* NbPd$_{4}$Pt$_{3}$ (Immm): ML-DFT (r2SCAN) plasmonic quality −ε1/ε2 at 633 nm 0.23
* Ca$_{2}$In$_{4}$Pd$_{4}$SrY (I4$_{1}$md): ML-DFT (r2SCAN) plasmonic quality −ε1/ε2 at 633 nm 0.79
* Cu5IrGa6 (P4/mmm): ML-DFT (r2SCAN) plasmonic quality −ε1/ε2 at 633 nm 0.59
* Ca$_{2}$GeIr$_{2}$ (Immm): ML-DFT (r2SCAN) plasmonic quality −ε1/ε2 at 633 nm 0.04
* MnNi$_{3}$Pt$_{12}$ (P4/mmm): ML-DFT (r2SCAN) plasmonic quality −ε1/ε2 at 633 nm 0.69
* Al$_{30}$Co$_{3}$In$_{10}$Ni$_{2}$ (Immm): ML-DFT (r2SCAN) plasmonic quality −ε1/ε2 at 633 nm 0.18
* Au$_{2}$FeMg$_{5}$ (Pbam): ML-DFT (r2SCAN) plasmonic quality −ε1/ε2 at 633 nm 0.83
* B$_{9}$O$_{16}$Ti$_{3}$ (P-4m2): ML-DFT (r2SCAN) plasmonic quality −ε1/ε2 at 633 nm 0.00
* BaCa$_{2}$F (Fd-3m): ML-r2SCAN+rVV10 plasmonic quality −ε1/ε2 at 633 nm 0.79
* GaGe$_{3}$Nb$_{4}$Sr$_{2}$ (P-4m2): ML-DFT (r2SCAN) plasmonic quality −ε1/ε2 at 633 nm 0.01
* Pd$_{4}$Y$_{5}$Zn (P4/mmm): ML-DFT (r2SCAN) plasmonic quality −ε1/ε2 at 633 nm 0.61
* Rh5Ir4Zn (P4/mmm): ML-DFT (r2SCAN) plasmonic quality −ε1/ε2 at 633 nm 0.80